These calculated values have been blurred a little, so none is exact.

Entry for diffusion of the Ta_{Rh}-V_{Rh} complex in cubic Rh (Fm-3m, #225, fcc): approximate r2SCAN meta-GGA formation energy of a vacancy = about 1.9 eV.
Method: approximate r2SCAN meta-GGA; property: formation energy of a vacancy; structure: diffusion of the Ga_{Mo}-V_{Mo} complex in cubic Mo (Im-3m, #229, bcc); value: 3.49 eV.
Question: For diffusion of the Pt_{Ti}-V_{Ti} complex in hexagonal Ti (P6_3/mmc, #194, hcp), what is the formation energy of a vacancy in approximate r2SCAN meta-GGA? Answer: 2.12 eV.
With approximate r2SCAN meta-GGA, the formation energy of a vacancy for diffusion of the Ag_{Ir}-V_{Ir} complex in cubic Ir (Fm-3m, #225, fcc) is about 1.64 eV.
According to approximate r2SCAN meta-GGA, the formation energy of a vacancy for diffusion of the Mg_{Ta}-V_{Ta} complex in cubic Ta (Im-3m, #229, bcc) equals 3.16 eV.
[approximate r2SCAN meta-GGA] The formation energy of a vacancy for diffusion of the In_{Mo}-V_{Mo} complex in cubic Mo (Im-3m, #229, bcc) is 3.08 eV.
For diffusion of the Mg_{Mo}-V_{Mo} complex in cubic Mo (Im-3m, #229, bcc), the approximate r2SCAN meta-GGA formation energy of a vacancy is about 2.6 eV.
Our approximate r2SCAN meta-GGA estimate of the formation energy of a vacancy for Sn migration by the vacancy mechanism in Au (Fm-3m, fcc, on Au's site, paired with a vacancy of Au) is 0.1 eV.
Density functional theory with approximate r2SCAN meta-GGA puts the formation energy of a vacancy for Ga migration by the vacancy mechanism in Ir (Fm-3m, fcc, on Ir's site, paired with a vacancy of Ir) at 1.53 eV.
Turning to Mg migration by the vacancy mechanism in Au (Fm-3m, fcc, on Au's site, paired with a vacancy of Au), the approximate r2SCAN meta-GGA formation energy of a vacancy amounts to 0.57 eV.
For the formation energy of a vacancy for diffusion of the Mn_{Nb}-V_{Nb} complex in cubic Nb (Im-3m, #229, bcc), the approximate r2SCAN meta-GGA value is about 3.38 eV.
